Compound, Space group, Case, Functional, Remark, Result
Sr3Th2Mg3P4Se4, No. 5, -, ML-r²SCAN+rVV10, -, bulk modulus 56 GPa
Zr on AlP(110), -, -, ML-r2SCAN meta-GGA, -, interface energy -0.94 J/m²
ordered Cs0.375Rb0.5K0.125F, No. 156, -, ML-HSE06 hybrid DFT, -, predicted band gap 7.28 eV
CdS, No. 186, "diffusion of interstitial cadmium, ion charge: 2, path: the easiest", ML-HSE06 on a learned potential's paths, -, migration barrier 0.52 eV
a-As10Sb21Se69 (at.%), -, -, ML-r²SCAN+D3, a learned potential made the glass, formation energy -0.06 eV/atom
amorphous Mg26Sb12Te56Se6, -, -, ML-r²SCAN with HSE06's shift, a learned potential made the glass; this method failed a lab check, predicted Tauc gap 1.29 eV
"IrTa/a-HfO2, with 7 interfacial O atoms per nm²", -, -, ML-r2SCAN meta-GGA, a learned potential made the glass; this method failed a lab check, effective work function 4.62 eV
amorphous Al61Mg25Ti14 oxide, -, -, ML-r2SCAN meta-GGA, a learned potential made the glass, static dielectric constant 10.6